Output of a DFT surrogate:

formula, functional, remark, VBO (Zn0.5625Cd0.4375S relative to AlAs0.25P0.75) [eV]
"Cd0.4375Zn0.5625S/AlP0.75As0.25 heterojunction, pseudomorphic on In0.9375Al0.0625P(001)", ML-HSE06 with spin–orbit coupling, this method failed a lab check, -0.76